Approximate values from a learned model for materials that may not exist (not calculations).

compound  symmetry  functional  result
Mg4Al  I4/m, No. 87  ML-r2SCAN  unscreened plasma frequency 7.7 eV
GaPtGe4  P21/c, No. 14  ML-r2SCAN  unscreened plasma frequency 3.8 eV
Zr2Ge  I4/mcm  ML-r2SCAN, from the Fermi surface  direction-averaged plasma frequency 3.7 eV
SrCu5  P6/mmm, No. 191  ML-r2SCAN  unscreened plasma frequency 5.9 eV
Y2PdGaSi  C2/m, No. 12  ML-r2SCAN  unscreened plasma frequency 2.6 eV
BaLiZn2As3  P-3m1, No. 164  ML-r2SCAN  unscreened plasma frequency 1.4 eV
Y2Ni4Bi3Al  P-4m2, No. 115  ML-r2SCAN  unscreened plasma frequency 3.7 eV
SrMg7Al5  Imm2  ML-r2SCAN  unscreened plasma frequency 5.0 eV
BaAgIn3  I4mm, No. 107  ML-r2SCAN  unscreened plasma frequency 5.2 eV
Ba4Ga3FeGe4Pt4  Cm, No. 8  ML-r2SCAN  unscreened plasma frequency 2.4 eV
CaAg6Al2  P4/mmm, No. 123  ML-r2SCAN  unscreened plasma frequency 6.0 eV
Zr7Ti9Al8Ir  Cmmm, No. 65  ML-r2SCAN  unscreened plasma frequency 1.9 eV
BaAgAs2  Fmm2, No. 42  ML-r2SCAN  unscreened plasma frequency 2.9 eV
TiCo2Si2  I4/mmm  ML-r2SCAN  unscreened plasma frequency 4.2 eV
Y2Pt4CuSb3  P-4m2, No. 115  ML-r2SCAN  unscreened plasma frequency 3.9 eV
La3Mg2Ga4  C2/m, No. 12  ML-r2SCAN  unscreened plasma frequency 2.4 eV
CaZrIr  P4/nmm, No. 129  ML-r2SCAN  unscreened plasma frequency 3.3 eV
NdNb8GeB4  F-43m  ML-r2SCAN  unscreened plasma frequency 2.6 eV
CuGe2As  Cm, No. 8  ML-r2SCAN  unscreened plasma frequency 2.3 eV
Zr4Mg3Pt  P4mm  ML-r2SCAN  unscreened plasma frequency 3.2 eV
Ca3Y2Si5Ge6Pt12  P4/mmm, No. 123  ML-r2SCAN  unscreened plasma frequency 3.6 eV
HfVCrMn  P4mm  ML-r2SCAN  unscreened plasma frequency 3.9 eV
Gd4AuS3  P63/mmc  ML-r2SCAN+rVV10  unscreened plasma frequency 2.7 eV
BaAu2SnSi  P4/nmm  ML-r2SCAN  unscreened plasma frequency 5.0 eV